A fitted model's guesses for real and hypothetical materials:

Compound	Symmetry	System	Theory	Remark	Transition level ε(+/0) measured from the VBM [eV]
Mg₅CdO₆	C2/m	lithium at the cadmium position	ML-DD-RSH-CAM	further charges may be stable	0.87